{"compound": "Ba3V2O3S4", "space_group": "C2/m, no. 12", "method": "ML-r2SCAN", "high-frequency dielectric constant ε∞": 5.49}
{"compound": "SnSi6P2H18Cl4", "space_group": "P21/c, no. 14", "method": "ML-r2SCAN", "electronic dielectric permittivity εel (r2SCAN meta-GGA)": 2.96}
{"compound": "Li3(PtO3)(OH)", "space_group": "P21/m", "method": "ML-r2SCAN and r2SCAN+rVV10", "high-frequency dielectric constant ε∞": 4.30}
{"compound": "TeSe2O6", "space_group": "P2/c, no. 13", "method": "ML-r2SCAN", "electronic dielectric permittivity εel (r2SCAN meta-GGA)": 4.59}
{"compound": "Al8O5(BO4)(BO3)3", "space_group": "P-43m, no. 215", "method": "ML-r2SCAN", "electronic dielectric permittivity εel (r2SCAN meta-GGA)": 2.69}
{"compound": "LaYN2", "space_group": "Pnma, no. 62", "method": "ML-r2SCAN", "electronic dielectric permittivity εel (r2SCAN meta-GGA)": 8.0}
{"compound": "PoSe2", "space_group": "R-3m", "method": "ML-HSE06, on the structure from r2SCAN+D4", "ε∞ (HSE06)": 15.1}
{"compound": "TmMgScCS2", "space_group": "P3m1, no. 156", "method": "ML-r2SCAN and r2SCAN+rVV10", "high-frequency dielectric constant ε∞": 9.1}
{"compound": "Bi4WMoO12", "space_group": "P21, no. 4", "method": "ML-r2SCAN", "high-frequency dielectric constant ε∞": 5.40}
{"compound": "CaSbO2Cl", "space_group": "Pnma, no. 62", "method": "ML-HSE06", "high-frequency dielectric constant ε∞": 3.67}
{"compound": "Sr2LaAlS5", "space_group": "Cmc21", "method": "ML-HSE06", "high-frequency dielectric constant ε∞": 4.82}
{"compound": "Sr2AcPaO6", "space_group": "P21/c", "method": "ML-r2SCAN and HSE06", "high-frequency dielectric constant ε∞": 3.59}
{"compound": "La2ZnSe4", "space_group": "P42/ncm, no. 138", "method": "ML-r2SCAN", "electronic dielectric permittivity εel (r2SCAN meta-GGA)": 7.35}
{"compound": "KTlIn2TeSe3", "space_group": "C2", "method": "ML-HSE06", "high-frequency dielectric constant ε∞": 6.55}
{"compound": "GaMoF6", "space_group": "Fm-3m, no. 225", "method": "ML-HSE06", "high-frequency dielectric constant ε∞": 2.22}
{"compound": "CoTb2O4", "space_group": "Pnma, no. 62", "method": "ML-HSE06", "high-frequency dielectric constant ε∞": 3.81}
{"compound": "LiBSe2", "space_group": "Pna21, no. 33", "method": "ML-HSE06", "high-frequency dielectric constant ε∞": 5.47}
{"compound": "Sr5As2S2", "space_group": "P-4m2", "method": "ML-r2SCAN", "electronic dielectric permittivity εel (r2SCAN meta-GGA)": 5.86}
{"compound": "Ac3InSe6", "space_group": "Cmc21", "method": "ML-HSE06", "high-frequency dielectric constant ε∞": 5.88}
{"compound": "Sr4PdSe3", "space_group": "R-3m", "method": "ML-HSE06", "high-frequency dielectric constant ε∞": 6.36}
{"compound": "Rb2IrF6", "space_group": "P-3m1, no. 164", "method": "ML-r2SCAN", "electronic dielectric permittivity εel (r2SCAN meta-GGA)": 2.45}
{"compound": "BaMn(CO3)2", "space_group": "I212121, no. 24", "method": "ML-HSE06, on the structure from r2SCAN+U", "high-frequency dielectric constant ε∞": 2.76}
{"compound": "Mg2ZnMoN4", "space_group": "I-42m, no. 121", "method": "ML-r2SCAN", "high-frequency dielectric constant ε∞": 5.86}
{"compound": "Na4Li4SeN2", "space_group": "I-42m, no. 121", "method": "ML-r2SCAN", "electronic dielectric permittivity εel (r2SCAN meta-GGA)": 4.50}